Estimates from a network trained on simulations for materials that may not exist (not first-principles results):

According to ML-r2SCAN, quasi-harmonic to first order, GdGaGe2O7 in P21/c has an αV/3 at 300 K (r2SCAN) of 5.0 ppm/°C.
According to ML-r2SCAN+rVV10, tetragonal ZrNa₄S₄ in P4₂/nmc, #137 has a formation energy of -1.51 eV atom⁻¹.